# Estimates from a network trained on simulations for possibly hypothetical materials (not simulated directly)

Within ML-RPBE, a (1 1 0)-oriented Hf2MgAl8Cu4Ni6 surface (space group Pm-3) is found to have a ΔE_ads(CO) at the RPBE level of -1.6 eV.
Within ML-r²SCAN+rVV10, Na2CoS2 (space group Ibam) (remark: without LO-TO splitting) is found to have a highest-frequency Γ mode without LO–TO splitting of 330 cm⁻¹.
Within ML-r²SCAN+rVV10, amorphous Si59Fe29Ti12 oxide (remark: a learned potential made the glass) is found to have a mass density (ρ) of 2.9 g/cm³.
the InAlAs2(001)–HfN interface was studied in ML-DFT (r2SCAN), where its interfacial energy γ equals 1.0 J/m².
Zn2GeON2 (space group Cmc2_1) was studied in ML-hybrid DFT (HSE06), where its electronic contribution to the dielectric constant equals 4.6.
Within ML-hybrid DFT (HSE06), Rb3KFr2Br6 (space group C2/m) is found to have a predicted energy band gap of 5.3 eV.
Within ML-optB86b-vdW, HfPdSe4 (space group P2/m) is found to have an enthalpy of formation of -0.8 eV per atom.
Within ML-DFT (r2SCAN), LuBiO3 (space group P3_1) is found to have a static dielectric constant ε0 of 26.
CsInS2 (space group Fd-3m) was studied in ML-DFT (r2SCAN) (remark: without LO-TO splitting), where its highest-frequency Γ mode without LO–TO splitting equals 313 cm⁻¹.
BaGdV2O5 (space group P4/nmm) was studied in ML-r²SCAN+U, where its predicted energy band gap equals 0.0 eV.
Within ML-r²SCAN with HSE06's shift, amorphous Ge–Te–S (26 at.% Ge, 19 at.% Te and 55 at.% S) (remark: a learned potential made the glass; this method failed a lab check) is found to have a predicted Tauc optical gap of 1.5 eV.
Within ML-r²SCAN+rVV10, a pair of Mn_As and As_Mn antisite defects in MnAsS2 (space group I-42d) (charge: 0) is found to have an E_f (close antisite pair) of 1.3 eV.